In place of calculations or measurements, all entries below give a machine-learned model's estimate of what the named method would yield. Some random noise has been added.

For a system consisting of a substitutional selenium dopant adjacent to copper at an interstitial site in elemental silicon-I, the ML-estimated DFT-HSE06 binding energy (positive if they attract) (between neutral defects) is 0.2 eV.
Modelling the NiAl (110)/WSi-terminated W5Si3-structured W5Si3 (110) junction incorporating 4.5 atoms of chromium per square nanometre (remark: this method has passed no lab check, and failed one on pairs that react) with ML-estimated r2SCAN+rVV10, one finds that the relaxed separation energy per unit area is about 3.3 J/m^2.
According to ML-estimated DFT-r2SCAN, the impurity-modified work of separation for an interface holding 6.7 carbon atoms per square nanometre between Rh (111) and SiO2 (111) (α-cristobalite type) (remark: not checked against measurements) equals 0.24 J/m^2.
Property: bulk-to-interface segregation energy; system: an interface between BaGe (relaxed from COD 2311050) and Si (001) containing aluminum at an interstitial site (remark: an idealized interface); ML-estimated DFT-r2SCAN value: about -1.9 eV.
Our ML-estimated DFT-HSE06 estimate of the E_bind for neutral pair from neutral constituents (> 0 is attractive) for As on Si's site next to Ru on Si's site in diamond cubic Si (Fd-3m) is 1.1 eV.
Density functional theory with ML-estimated DFT-r2SCAN puts the work of separation for Al-terminated 211 MAX-structured Nb2AlC (0001) coated with Au (001), with oxygen impurities at 1.2e15 cm⁻² at the boundary (remark: not checked against measurements) at 0.4 J/m^2.
Estimated complex binding energy (sum of the two neutral formation energies minus that of the neutral pair) for one fluorine atom in place of a host Se atom next to the cobalt adatom in single-layer WSe2 (ML-estimated DFT-HSE06): 2.2 eV.
Next is the a-ScTaO4/SiGe (001) interface with an extra zirconium atom between lattice sites (remark: an idealized interface; a learned potential made the glass), where ML-estimated DFT-r2SCAN puts the best-site segregation energy at -5.01 eV.
As for aluminum on a host lattice site at the plane of contact between Yb (fcc) and Ge (110) (remark: an idealized interface), the segregation energy (final minus initial energy as the dopant leaves the semiconductor interior for the best interface site) with ML-estimated DFT-r2SCAN comes out at about -1.28 eV.
ML-estimated DFT-HSE06 binding energy Eb (energy released on pairing) for neutral pair from neutral constituents for Ti_i-Sb_Ge in diamond-cubic Ge (Fd-3m): 0.29 eV.
ML-estimated DFT-HSE06 predicts the binding energy (positive if they attract) (between neutral defects) for Br_{O}-Fe_{i} in α-quartz germanium(IV) oxide to be about 0.0 eV.
The table lists the ML-estimated DFT-r2SCAN energy of segregation (dopant at the optimal interface site minus dopant in the semiconductor) for the B_i defect placed at the VGe2-on-SiGe (001) interface (remark: an idealized interface) as about -3.70 eV.
